# Estimates from a network trained on simulations for real and hypothetical materials (not first-principles results)

With ML-r²SCAN, we obtain for Ca2Al2CuBRh3 in Pm-3m, no. 221 a plasma energy ħω_p of 3.9 eV.
Calculations on In3Sn3Se8 in R-3m, no. 166 with ML-r²SCAN+rVV10 yield a plasma energy ħω_p of 2.1 eV.
With ML-r²SCAN, we obtain for Re3NiH15Ir3 in Cmmm, no. 65 a plasma energy ħω_p of 3.2 eV.
Calculations on Cs2NaCo2 in C2/c, no. 15 with ML-r²SCAN yield a plasma energy ħω_p of 1.5 eV.
With ML-r²SCAN, we obtain for Pt12MgSn3 in P4/mmm, no. 123 a plasma energy ħω_p of 2.3 eV.
With ML-r²SCAN, we obtain for ZrPd4Sb2 in P42/mnm, no. 136 a plasma energy ħω_p of 3.3 eV.
With ML-r²SCAN, we obtain for NbNiAu2 in P4/mmm, no. 123 a plasma energy ħω_p of 5.7 eV.
With ML-r²SCAN, we obtain for La4Zn2S in Cmce a plasma energy ħω_p of 1.9 eV.